Estimated by a model fitted to DFT

According to surrogate HSE06, Al on Ga's site next to Sr on Ga's site in β-Ga2O3 (C2/m) (remark: shallow levels aren't counted) has a trap level E_t − E_v (0/-1) of 0.95 eV.

At the ML-predicted HSE06 level, Lu on Al's site next to interstitial F in alpha-Al2O3 (R-3c) (remark: shallow levels aren't counted) shows a trap level E_t − E_v (+2/+1) of 0 eV.

At the ML-HSE06 level, the Nb_Hf–H_i complex in polar orthorhombic hafnium(IV) oxide (#29) (remark: shallow levels aren't counted) shows a trap level E_t − E_v (0/-1) of 4.13 eV.

According to ML-HSE06, Cl on N's site next to P on N's site in wurtzite GaN (P63mc) (remark: shallow levels aren't counted) has a trap level E_t − E_v (+2/0) of 2.99 eV.

According to ML-HSE06, Nb on Al's site next to Y on Al's site in wurtzite AlN (P63mc) (remark: shallow levels aren't counted) has a trap level E_t − E_v (-1/-2) of 5.52 eV.

At the ML-predicted HSE06 level, the Cl_C–F_C complex in 4H-carborundum (remark: shallow levels aren't counted) shows a trap level E_t − E_v (+1/0) of 2.46 eV.

According to ML-HSE06, the Ta_Zr–Te_O complex in baddeleyite (zirconium(IV) oxide) (remark: shallow levels aren't counted) has a trap level E_t − E_v (+7/+5) of 0.53 eV.

According to ML-predicted HSE06, Se on O's site next to interstitial Cu in α-quartz SiO2 (P3221) (remark: shallow levels aren't counted) has a trap level E_t − E_v (+1/-1) of 5.68 eV.